Neural-network predictions for real and hypothetical materials (not calculations):

We ran ML-r2SCAN on NbPd₈ (I4/mmm) and found that its elastic stiffness constant C66 is 35.9 GPa.